A fitted model's guesses for materials that may not exist (not calculations).

[ML-r2SCAN] La3Pd3Ga [C2/m]: lightness in the CIE L*a*b* color space = 77
[ML-r2SCAN] Ru2Ga2Al [I4/mmm]: lightness in the CIE L*a*b* color space = 72
[ML-r2SCAN] Mn4Pd5Ru15 [P6/mmm]: lightness in the CIE L*a*b* color space = 87
[ML-r2SCAN] In4Ga4Cu [I4/mmm]: lightness in the CIE L*a*b* color space = 96
[ML-r2SCAN] Zr6NbIr5 [Cmmm]: lightness in the CIE L*a*b* color space = 81
[ML-r2SCAN] Th2YH4 [I4/mcm]: lightness in the CIE L*a*b* color space = 80
[ML-r2SCAN] MnNi2PtN [P4/mmm]: lightness in the CIE L*a*b* color space = 77
[ML-r²SCAN+rVV10] Sr7Y8ThN11 [Pbam]: lightness in the CIE L*a*b* color space = 49
[ML-r2SCAN] Ti2Fe2P2RuRh5 [P4/nmm]: lightness in the CIE L*a*b* color space = 80
[ML-r2SCAN] Sc2Ti3Si4 [Pnma]: lightness in the CIE L*a*b* color space = 75
[ML-r2SCAN] Cu7ZnGe2 [I4/mmm]: lightness in the CIE L*a*b* color space = 86
[ML-r2SCAN] Hf8Sc9Ti3S8 [P1]: lightness in the CIE L*a*b* color space = 76